Estimates for ideal, clean interfaces

## LaCuO3(11-20) deposited on Ir3Si(001)
ML-r2SCAN+rVV10 results
separation work: 3.29 J m⁻²